Values estimated by a neural network.

We ran ML-r2SCAN+rVV10 on ZrTiTe₂O₆F₄ (P2₁) and found that its electron effective mass is 5 m_e.
We ran ML-r2SCAN+rVV10 on GeSb2Se7 (P21) and found that its electron effective mass is 0.7 m_e.